These calculated values have been blurred a little, so none is exact.

For reference, the approximate r2SCAN+rVV10 with HSE06 band edges VBM of MoTe2 relative to MoSTe for monolayer MoSTe stacked on monolayer MoTe2 (remark: this method failed a lab check: barrier for holes) is about -0.19 eV.
For GaAs0.8125P0.1875/GaAs on GaAs(001), the CBM of GaAs relative to GaAs0.8125P0.1875 expected from approximate HSE06 + SOC is 0.1 eV.
In approximate r²SCAN, the E_m in the (0 0 1) plane (upper bound) associated with vacancy-assisted diffusion of substitutional nitrogen on oxygen sites in θ-alumina (q = -1) (remark: At the highest saddle the closed shell isn't the lowest electronic state) is about 4.74 eV.
We report the approximate r²SCAN vacancy formation energy (E_vf) for vacancy-assisted diffusion of substitutional gold on molybdenum sites in bcc molybdenum as about 2.83 eV.
When the Mg(Zr)–Sc(Zr) complex in monoclinic zirconia (P2_1/c, No. 14) is treated with approximate HSE06, the association energy (Fermi energy at the conduction band edge, positive = bound) is -0.19 eV.
According to approximate r²SCAN, the solute-vacancy binding energy (positive when binding is favorable) for vacancy-assisted diffusion of substitutional nickel on molybdenum sites in bcc molybdenum equals 0.20 eV.
Applied to the N(O)–W(In) complex in bixbyite indium oxide (Ia-3, No. 206), approximate r²SCAN gives the metastable charge-state transition level (4+/3+) referenced to the VBM as about -0.02 eV.
System: the Zr(Al)–Zr(Al) complex in alpha-alumina (R-3c, No. 167); functional: approximate HSE06; charge-state transition level (1−/2−) under the CBM: 0.37 eV.
The value we adopt for the approximate r2SCAN+rVV10 ideal work of separation of trigonal La2O2S(01-11) deposited on trigonal La2O2Se(01-11) is 1.2 J/m².
Entry for Ge on Y's site next to Si on Y's site in cubic Y2O3 (Ia-3): approximate r²SCAN metastable charge-state transition level (0/1−) referenced to the VBM = 4.05 eV.
The approximate HSE06 value of the association energy (V(Ga)′′ + H(i)• -> (V(Ga)–H(i))′, positive = bound) for the V(Ga)–H(i) complex in wurtzite gallium nitride (P6_3mc, No. 186) is 4.1 eV.
Next is C on O's site in monoclinic HfO2 (P21/c), where approximate r²SCAN puts the metastable charge-state transition level (3+/2+) referenced to the VBM at 2.19 eV.
For Br migration by the interstitial mechanism in AlN (P63mc, wurtzite, charge +1) (remark: In r2SCAN another form that isn't compact lies up to 0.2 eV below the one that the barrier counts from), the approximate HSE06 energy barrier for three-dimensional migration is 1.6 eV.
For S(i) diffusion in rhombohedral lithium tantalate (q = -2) (remark: In r2SCAN a form with the displaced host atom further from the guest, or the host further rearranged, lies up to 0.3 eV below the lowest compact form; The lowest form's or the saddle's largest moves, in the smaller cell and then in HSE06, add up to over 0.8 Å, so HSE06's value is less sure), the upper limit of the migration energy for three-dimensional diffusion expected from approximate r²SCAN is 1.43 eV.
